# Learned estimates of DFT results for materials that may not exist (not first-principles results)

1. ZrO2–Bi2O3–HfO2 glass (62 mol% ZrO2, 17 mol% Bi2O3, 21.1 mol% HfO2): ML-r²SCAN+rVV10 (remark: a learned potential made the glass) Young's modulus 103 GPa
2. SiO2–Nb2O5 glass (70.1 mol% SiO2, 29.9 mol% Nb2O5): ML-r²SCAN+rVV10 (remark: a learned potential made the glass) Young's modulus 58 GPa
3. In2O3-Al2O3-Ga2O3 glass (molar ratio 69:19:12): ML-r²SCAN+rVV10 (remark: a learned potential made the glass) Young's modulus 113 GPa
4. amorphous Sn54Si46 oxynitride with 15% N: ML-r²SCAN+rVV10 (remark: a learned potential made the glass) Young's modulus 91 GPa